Properties predicted by machine learning.

Task: estimate the ML-r2SCAN result for paired Ge-on-Sn and Sn-on-Ge antisites in ordered BeSn₀.₅Ge₀.₅P₂ (I-4) (charge: 0).
Answer: total energy change on exchanging the positions of two nearby atoms -0.08 eV

Q: What does ML-r2SCAN give for paired Ge-on-Si and Si-on-Ge antisites in Co₃Ge₂Si₄ (Cmcm) (charge: 0)?
A: The total energy change on exchanging the positions of two nearby atoms is 0.01 eV.

Task: estimate the ML-r2SCAN result for Hf and Hg on each other's sites in HgHfO3 (R-3c) (charge: 0).
Answer: total energy change on exchanging the positions of two nearby atoms 1.63 eV

Task: estimate the ML-r2SCAN result for O and Te on each other's sites in BiOTe (I4/mmm) (charge: 0).
Answer: total energy change on exchanging the positions of two nearby atoms 2.69 eV

Task: estimate the ML-r2SCAN result for paired Ag-on-Zn and Zn-on-Ag antisites in Zn₄Ag₂BiP (zinc silver bismuth phosphide) (Amm2) (charge: 0).
Answer: total energy change on exchanging the positions of two nearby atoms -0.05 eV

Q: What does ML-r2SCAN give for paired Bi-on-Na and Na-on-Bi antisites in NaBiF₄ (sodium bismuth fluoride) (Cmmm) (charge: 0)?
A: The total energy change on exchanging the positions of two nearby atoms is 0.91 eV.

Task: estimate the ML-r2SCAN result for paired Ca-on-Ba and Ba-on-Ca antisites in BaCaSi (barium calcium silicide) (Pnma) (charge: 0).
Answer: total energy change on exchanging the positions of two nearby atoms 0.39 eV

Q: What does ML-r2SCAN+rVV10 give for paired Ta-on-K and K-on-Ta antisites in K₃Ta₂S₁₁ (potassium tantalum sulfide) (C2/c) (charge: 0)?
A: The total energy change on exchanging the positions of two nearby atoms is 4.18 eV.

Q: What does ML-r2SCAN give for paired Co-on-Mo and Mo-on-Co antisites in MoCo₂ intermetallic (Fd-3m) (charge: 0)?
A: The total energy change on exchanging the positions of two nearby atoms is 0.80 eV.

Q: What does ML-r2SCAN give for paired B-on-Rh and Rh-on-B antisites in RhB₂ (rhodium boride) (P6₃/mmc) (charge: 0)?
A: The total energy change on exchanging the positions of two nearby atoms is 3.31 eV.

Q: What does ML-r2SCAN+rVV10 give for paired Ba-on-Sc and Sc-on-Ba antisites in Ba₂Sc₂GaSe₆ (barium scandium gallium selenide) (P-1) (charge: 0)?
A: The total energy change on exchanging the positions of two nearby atoms is 2.19 eV.

Task: estimate the ML-r2SCAN result for paired Ca-on-Sc and Sc-on-Ca antisites in CaScSi (calcium scandium silicide) (I4/mmm) (charge: 0).
Answer: total energy change on exchanging the positions of two nearby atoms 0.98 eV

Q: What does ML-r2SCAN give for paired Ca-on-Sc and Sc-on-Ca antisites in Ca₂ScMn₄N₅ (calcium scandium manganese nitride) (R-3) (charge: 0)?
A: The total energy change on exchanging the positions of two nearby atoms is 0.49 eV.

Task: estimate the ML-r2SCAN+rVV10 result for paired Pd-on-Fe and Fe-on-Pd antisites in FePd₅Se (iron palladium selenide) (P4/mmm) (charge: 0).
Answer: total energy change on exchanging the positions of two nearby atoms 0.64 eV

Task: estimate the ML-r2SCAN result for paired Sc-on-La and La-on-Sc antisites in LaSc₃O₅ (lanthanum scandium oxide) (Cmcm) (charge: 0).
Answer: total energy change on exchanging the positions of two nearby atoms 2.36 eV

Task: estimate the ML-r2SCAN+U result for paired Fe-on-Ba and Ba-on-Fe antisites in Ba₃Cr₂FeF₁₂ (barium chromium iron fluoride) (P-1) (charge: 0).
Answer: total energy change on exchanging the positions of two nearby atoms 2.21 eV

Task: estimate the ML-r2SCAN result for paired Ag-on-Li and Li-on-Ag antisites in ZrLi₄Ag intermetallic (F-43m) (charge: 0).
Answer: total energy change on exchanging the positions of two nearby atoms 0.25 eV

Task: estimate the ML-r2SCAN result for paired Cu-on-Ga and Ga-on-Cu antisites in Hf₃Cu₄Ga₂ intermetallic (P-62m) (charge: 0).
Answer: total energy change on exchanging the positions of two nearby atoms 0.63 eV

Q: What does ML-r2SCAN+rVV10 give for paired Sn-on-Sr and Sr-on-Sn antisites in Sr₂SnSe₄ (strontium tin selenide) (Ama2) (charge: 0)?
A: The total energy change on exchanging the positions of two nearby atoms is 2.09 eV.

Q: What does ML-r2SCAN give for paired Ga-on-As and As-on-Ga antisites in GaAsO₄ (gallium arsenate) (C2/m) (charge: 0)?
A: The total energy change on exchanging the positions of two nearby atoms is 1.60 eV.

Task: estimate the ML-r2SCAN+rVV10 result for paired O-on-Se and Se-on-O antisites in Ge₂SeO (Pmc2₁) (charge: 0).
Answer: total energy change on exchanging the positions of two nearby atoms 1.06 eV

Task: estimate the ML-r2SCAN+rVV10 result for paired Sc-on-Te and Te-on-Sc antisites in Sc₄TeO₂ (I-4) (charge: 0).
Answer: total energy change on exchanging the positions of two nearby atoms 3.44 eV

Task: estimate the ML-r2SCAN result for Pd and Fe on each other's sites in Fe2Pd2Pt (I4/mmm) (charge: 0).
Answer: total energy change on exchanging the positions of two nearby atoms 0.31 eV

Task: estimate the ML-r2SCAN+U result for Cr and La on each other's sites in LaCrIrO6 (P-31c) (charge: 0).
Answer: total energy change on exchanging the positions of two nearby atoms 3.83 eV